Estimates for ideal, clean interfaces

ML-predicted r²SCAN+rVV10 predicts that I4/mmm TiAl3(001) on R-3m CaUO4(01-12) (remark: this method failed a lab check: work of separation) has a work of separation of 2.2 J/m².
ML-predicted r²SCAN+rVV10 predicts that HfB2 (11-20) (P6/mmm) covered by Ga (111) (Cmce) has a work of separation of 3 J/m².
ML-predicted r²SCAN+rVV10 gives BaTiSi3O9 (0001) (P-6c2) covered by ZrPtGe (001) (Pnma) (remark: this method failed a lab check: work of separation) a work of separation of 2.2 J/m².
ML-predicted r²SCAN+rVV10 predicts that Cmcm Fe3Al2Si4(010) on P63/mmc Zr(0001) has a work of separation of 3.5 J/m².
ML-predicted r²SCAN+rVV10 predicts that V3B4 (001) (Immm) covered by Sn (110) (I4_1/amd) has a work of separation of 3.1 J/m².
ML-predicted r²SCAN+rVV10 predicts that Ga4GeO8 (20-1) (C2/m) covered by VH2 (111) (Fm-3m) (remark: this method failed a lab check: work of separation) has a work of separation of 1 J/m².
ML-predicted r²SCAN+rVV10 gives Fe2O3 (0001) (R-3c) covered by SnSb2Te4 (0001) (R-3m) a work of separation of 0.5 J/m².
ML-predicted r²SCAN+rVV10 gives CsGeI3 (11-20) (R3m) covered by TiAlN2 (001) (P4/mmm) [rock salt (100)] (remark: this method failed a lab check: work of separation) a work of separation of 0.6 J/m².
ML-predicted r²SCAN+rVV10 gives KHoS2 (10-14) (R-3m) covered by PbTiO3 (100) (P4mm) a work of separation of 1.6 J/m².
ML-predicted r²SCAN+rVV10 predicts that Fm-3m Au(111) on Pbca ZnAs(100) (remark: this method failed a lab check: work of separation) has a work of separation of 1.2 J/m².
ML-predicted r²SCAN+rVV10 gives the Ti (0001)/FeB-structured TiSi (110) interface (remark: this method has passed no lab check, and failed one on pairs that react) a work of separation of 3.8 J/m².
ML-predicted r²SCAN+rVV10 gives TaN (100) (Fm-3m) covered by LuPd (110) (Pm-3m) a work of separation of 2 J/m².
ML-predicted r²SCAN+rVV10 predicts that Er2O2Se (0001) (P-3m1) covered by Zr5Te4 (110) (I4/m) (remark: this method failed a lab check: work of separation) has a work of separation of 1 J/m².
ML-predicted r²SCAN+rVV10 gives the Ba (110)/Ga-ended 211 MAX-structured Ti2GaC (0001) interface (remark: this method has passed no lab check, and failed one on pairs that react) a work of separation of 1.9 J/m².
ML-predicted r²SCAN+rVV10 predicts that AuZn (100) (Pm-3m) covered by NbAs2 (001) (C2/m) has a work of separation of 2.5 J/m².
ML-predicted r²SCAN+rVV10 gives PtCoO2 (0001) (R-3m) covered by InTe (100) (Fm-3m) a work of separation of 3.3 J/m².
ML-predicted r²SCAN+rVV10 gives ZrNi3 (10-10) (P6_3/mmc) covered by Ti3AlC (100) (Pm-3m) a work of separation of 3.9 J/m².
ML-predicted r²SCAN+rVV10 gives the Na (110)/Zr-ended aluminium diboride-structured ZrB2 (0001) interface (remark: this method has passed no lab check, and failed one on pairs that react) a work of separation of 1.3 J/m².
ML-predicted r²SCAN+rVV10 predicts that Fm-3m Na2Se(110) on I-42d AgAlTe2(101) has a work of separation of 0.6 J/m².
ML-predicted r²SCAN+rVV10 predicts that Pt2Si (101) (I4/mmm) covered by YB4 (110) (P4/mbm) has a work of separation of 3.2 J/m².
ML-predicted r²SCAN+rVV10 gives TiIr3 (110) (Pm-3m) covered by TiH2 (112) (I4/mmm) a work of separation of 4 J/m².
ML-predicted r²SCAN+rVV10 gives InP (100) (F-43m) covered by Rh (100) (Fm-3m) (remark: this method failed a lab check: work of separation) a work of separation of 3.7 J/m².
ML-predicted r²SCAN+rVV10 gives SiO2 (001) (P4_12_12) covered by InTaO4 (110) (P2/c) a work of separation of 2.2 J/m².
ML-predicted r²SCAN+rVV10 gives CsBr (110) (Pm-3m) covered by HgPo (110) (Fm-3m) (remark: this method failed a lab check: work of separation) a work of separation of 0.4 J/m².